{"formula": "amorphous Si56Al35Y9 oxide", "xc": "ML-r2SCAN+rVV10", "remark": "a learned potential made the glass", "Young's modulus E [GPa]": 85}